Estimates from a network trained on simulations (not calculations):

Within ML-r²SCAN, Sr2LaPt9 [R-3m] is found to have a plasma frequency of 3.23 eV. Be3Ru4Si [P4/mmm, no. 123] was studied in ML-r²SCAN, where its plasma frequency equals 7.17 eV. Within ML-r2SCAN+rVV10, Pd5Hg8Te2 [C2/m] is found to have a plasma frequency of 3.53 eV. La3Si4Zr3 [Amm2, no. 38] was studied in ML-r²SCAN, where its plasma frequency equals 2.04 eV. Ba2ScHf4Au3 [P-4m2] was studied in ML-r²SCAN, where its plasma frequency equals 2.37 eV. Ca2PZn [P63mc, no. 186] was studied in ML-r²SCAN, where its plasma frequency equals 2.53 eV. Bi2Hf6Ir [P-62m, no. 189] was studied in ML-r²SCAN, where its plasma frequency equals 3.35 eV. Al2MgSr6 [Immm, no. 71] was studied in ML-r²SCAN, where its plasma frequency equals 1.79 eV.